Q: What does ML-DFT-r2SCAN give for Cr$_{4}$MgAuN$_{2}$ (#187)?
A: The maximum Drude plasma frequency is 2.47 eV.

Task: estimate the ML-DFT-r2SCAN result for Sr$_{2}$PtAuAl$_{4}$ (#38).
Answer: maximum Drude plasma frequency 4.81 eV

Task: estimate the ML-DFT-r2SCAN result for Hf4W3 (Cm).
Answer: maximum Drude plasma frequency 3.88 eV

Task: estimate the ML-DFT-r2SCAN result for CaPdIn$_{2}$Ge (#107).
Answer: maximum Drude plasma frequency 5.40 eV

Task: estimate the ML-DFT-r2SCAN result for AcAl9Fe3Ir5Au2 (P-1).
Answer: maximum Drude plasma frequency 3.00 eV

Q: What does ML-DFT-r2SCAN give for Y2Cu6Sn4Bi (R3m)?
A: The maximum Drude plasma frequency is 4.52 eV.

Q: What does ML-DFT-r2SCAN give for Mn$_{4}$Mo$_{2}$Ru$_{3}$ (#164)?
A: The maximum Drude plasma frequency is 3.07 eV.

Task: estimate the ML-DFT-r2SCAN result for Ac3Cu2SrSn3 (P-62m).
Answer: maximum Drude plasma frequency 2.11 eV